Approximate values from a learned model for known or invented materials (not first-principles results):

[ML-r2SCAN+rVV10 with HSE06 band edges] Fm-3m LiI(110) on Pmc21 ScAlN2(010) [wurtzite (10-10)]: valence band offset ΔEv (positive if lower in ScAlN2) = -0.61 eV
[ML-r2SCAN+rVV10] Sn0.34As0.51Sb0.11S0.04 glass (remark: a learned potential made the glass): Young's modulus = 41.1 GPa
[ML-DFT-r2SCAN] VIr contact to O-terminated diamond(001): areal energy density of the interface = -2.81 J/m²
[ML-RPBE] Co4 Ni15 Sb1(114) slab (space group P4/mmm, no. 123): S adsorption energy (RPBE) = -1.74 eV
[ML-DFT-PBEsol] Zr6RhCu5 (space group Cmmm), (001) surface: surface energy σ = 1.93 J/m²
[ML-DFT-r2SCAN] Ho3CrC3 (space group Cmcm): electron-phonon resistivity at 300 K = 77 μΩ cm
[ML-DFT-r2SCAN] Ba1 Cs1 Nb1 O6 Ti1 (space group R3m, no. 160): E_form = -3.06 eV/atom
[ML-DFT-r2SCAN] Al1 Ga2 Pt2 Zn1 Zr3 (space group Amm2, no. 38): estimated band gap = 0.00 eV
[ML-r2SCAN with HSE06 band edges] BaSrCe2O6 (space group Pmc21), Ti on Ce's site (remark: further charges may be stable): donor level (0/+1) above Ev = 0.97 eV
[ML-r2SCAN+rVV10] Cu(001) on TiSi2(001) (C49 structure) (remark: this method failed a lab check): work of interfacial separation per unit area = 3.20 J/m²
[ML-DFT-r2SCAN] Sc3Cr3HgAs8 (space group Cmcm): estimated band gap = 0.00 eV
[ML-DFT-r2SCAN] Si0.69Ta0.31O2.155 glass (remark: a learned potential made the glass): formation energy per atom = -2.93 eV/atom
[ML-r2SCAN+rVV10 with HSE06 band edges] Os(0001)/single-layer Bi2Se3 (remark: this method failed a lab check): electron Schottky barrier = -0.65 eV
[ML-r2SCAN+rVV10] Cs3 Pa2 Rb3 S8 (space group P-1, no. 2): CBM effective mass = 17.9 m_0
[ML-r2SCAN+rVV10] Br3 Rh1 Te6 (space group R-3c, no. 167): average LTC at 300 K excluding isotope scattering, from r2SCAN Boltzmann transport calculations = 1.04 W/m·K
[ML-DD-RSH-CAM] Ba2 Ge1 Se4 (space group Ama2, no. 40), V_Se (remark: further charges may be stable): donor level (0/+1) above Ev = 1.39 eV
[ML-DFT-r2SCAN] Co0.74Hf0.16Al0.1 glass (remark: a learned potential made the glass; the modulus is about 15% above a fully relaxed glass's): Young's modulus = 145 GPa
[an ML model of a calculation of effective masses (r2SCAN on HSE06's structure, without spin-orbit coupling)] BeCu6Ge3PdSe11 (space group P-1): ⟨mh*⟩ = 0.94 m_0
[ML-r2SCAN+rVV10] Mg3 O2 Te1 (space group Cc, no. 9), V_Te^0, Te-rich growth conditions: E_f = 3.85 eV
[ML-r2SCAN and r2SCAN+rVV10] Ge1 Se12 Sn3 Tl8 (space group P-1, no. 2): ε(0) = 23.2
[ML-r2SCAN+rVV10] Cl13 Mg4 Mn5 S2 Te1 (space group P21/c, no. 14): shear modulus G = 18.1 GPa
[ML-r2SCAN, quasi-harmonic to first order] Ni1 Sc2 (space group Fm-3m, no. 225): r2SCAN-calculated average linear thermal expansivity at T = 300 K = 11.4 ppm/°C
[ML-r2SCAN+rVV10] La0.68Si0.18Nb0.14O1.73 glass (remark: a learned potential made the glass): formation energy per atom = -3.52 eV/atom
[an ML model of a learned potential] Si0.65Y0.26La0.09O1.825 glass: density = 3.41 g/cm³